Estimates for ideal, clean interfaces

{"compound": "Zr₅Te₄ (100) (I4/m) on ScPd₃ (110) (Pm-3m)", "method": "ML-estimated r²SCAN+rVV10", "interface separation energy [J/m2]": 1.99}
{"compound": "PbS (100) (Fm-3m) on NiF₂ (100) (P4₂/mnm)", "method": "ML-estimated r²SCAN+rVV10", "interface separation energy [J/m2]": 0.36}
{"compound": "Fm-3m Cu(111) on I4/mmm Cs2HgO2(001)", "method": "ML-estimated r²SCAN+rVV10", "remark": "this method failed a lab check: work of separation", "interface separation energy [J/m2]": 0.41}
{"compound": "MoP (10-10) (P-6m2) on SrSi₆N₈ (100) (Imm2)", "method": "ML-estimated r²SCAN+rVV10", "remark": "this method failed a lab check: work of separation", "interface separation energy [J/m2]": 1.39}
{"compound": "Sr₂NI (0001) (R-3m) on CaS (100) (Fm-3m)", "method": "ML-estimated r²SCAN+rVV10", "interface separation energy [J/m2]": 0.2}
{"compound": "Pnma LaInO3(100) on F-43m NbFeSb(110)", "method": "ML-estimated r²SCAN+rVV10", "interface separation energy [J/m2]": 2.34}
{"compound": "Fm-3m Ni(100) on C2/m In2Ge2O7(110)", "method": "ML-estimated r²SCAN+rVV10", "remark": "this method failed a lab check: work of separation", "interface separation energy [J/m2]": 1.84}
{"compound": "FePt (001) (P4/mmm) on NiSi (001) (Pnma)", "method": "ML-estimated r²SCAN+rVV10", "interface separation energy [J/m2]": 4.56}
{"compound": "Cmcm TaB(001) on R-3m Bi(01-12)", "method": "ML-estimated r²SCAN+rVV10", "interface separation energy [J/m2]": 2.22}
{"compound": "P-3m1 CaZn2As2(10-11) on P-3m1 CaMg2Sb2(0001)", "method": "ML-estimated r²SCAN+rVV10", "interface separation energy [J/m2]": 0.8}
{"compound": "Fm-3m Rh(100) on Pm-3m TlBr(100)", "method": "ML-estimated r²SCAN+rVV10", "remark": "this method failed a lab check: work of separation", "interface separation energy [J/m2]": 1.05}
{"compound": "NiSb (10-10) (P6₃/mmc) on LaTe (100) (Fm-3m)", "method": "ML-estimated r²SCAN+rVV10", "interface separation energy [J/m2]": 1.3}